Neural-network predictions for materials that may not exist.

When CaPrFeSO6 (P1) is calculated with ML-r2SCAN+U and HSE06, the energy-harvesting figure of merit FOM_max is 2.65 GPa. When Cd4Al6O12Se (Imm2) is calculated with ML-DFT (r2SCAN), the energy-harvesting figure of merit FOM_max is 2.47 GPa.